However they are worded, all statements below give machine-learned estimates of the named method's results, not calculations or measurements. Some random noise has been added.

For an extra cobalt atom between lattice sites at an interface site in the a-Sc0.9Hf0.1O1.55/Si(100) stack (remark: an idealized interface; a learned potential made the glass), the interface segregation energy (referenced to the dopant inside the semiconductor, negative if the best interface site attracts it) expected from ML-estimated r²SCAN is about -0.3 eV.
With the ML-estimated HSE functional, the binding energy for neutral pair from neutral constituents (> 0 is attractive) for a Cr interstitial defect complexed with a Nb interstitial defect (Cr_i–Nb_i) in beta-Ga2O3 works out to 0.5 eV.
The stepwise interstitial binding energy obtained with ML-estimated HSE for nickel at an interstitial site trapped by a complex of one vacancy and four Sn on adjoining lattice sites in diamond cubic Si (remark: all defects neutral) is 1.20 eV.
Note that the ML-estimated HSE neutral binding energy (referenced to the two isolated neutral defects, positive if pairing is favoured) for lithium on the W sublattice as a nearest neighbour of an adsorbed niobium atom in monolayer WSe2 is 5.44 eV.
For Ga(010) deposited over boron at 1.45 monolayer coverage on rutile-structured MgF2(100) (remark: this method failed a lab check: a work of adhesion's change between two substrates), the work of separation after relaxation at the ML-estimated r2SCAN+rVV10 level of theory is 0.39 J/m².
Note on the vacancy-Ta pair (V_O–Ta_i) in A-lanthana: binding energy (positive if they attract) (between neutral defects) with ML-estimated HSE is 0.7 eV.
